compound & symmetry & system & method & remark & result \\
\hline
PdFe$_{3}$Si$_{8}$ & P3m1 & - & ML-r²SCAN & - & E$_{form}$ -0.16 eV/atom \\
Mg$_{3}$Sb$_{2}$N & P4$_{1}$32 & (110) slab & ML-PBEsol & - & surface energy γ 0.56 J/m² \\
amorphous Al0.5Si0.5O0.39N0.91 on SiGe3 & - & - & ML-r2SCAN with hybrid band edges & a learned potential made the glass; this method failed a lab check & electron tunneling barrier 2.21 eV \\
Sr5Ga2Si & I4/mcm & (001) surface & ML-r²SCAN & - & surface energy γ 0.56 J/m² \\
glassy Si$_{0.48}$P$_{0.38}$Ti$_{0.14}$O$_{x}$ & - & - & ML-r2SCAN+rVV10 & a learned potential made the glass & mass density ρ$_{m}$ 2.51 g/cm^3 \\
Fe$_{3}$Ti$_{3}$HfCa$_{8}$Li & Amm2 & (010) slab & ML-r²SCAN & - & workfunction 2.76 eV \\
glassy Zr–Si–P–N (53 at.% Zr, 9 at.% Si, 7 at.% P and 31 at.% N) & - & - & ML-r²SCAN & a learned potential made the glass; the modulus is about 15% above a fully relaxed glass's & E-modulus 162 GPa \\
interface between Co$_{3}$Cr and ZrO$_{2}$, with 7 O/nm² at the interface & - & - & ML-r²SCAN & a learned potential made the glass; this method failed a lab check & effective work function 4.98 eV \\
CuCoSb & P4/nmm & (112) slab & ML-r²SCAN & - & surface energy γ 0.93 J/m² \\
film of ScNi$_{2}$ on 4H-SiC(0001) & - & - & ML-r2SCAN with HSE06 band edges & this method failed a lab check & barrier height Φ$_{Bn}$ 1.40 eV \\
HfIrC & P-62m & - & ML-r²SCAN & - & shear modulus G 138 GPa \\
Co$_{4}$Ge$_{5}$ & Pnma & (013) slab & ML-r²SCAN & - & workfunction 4.65 eV \\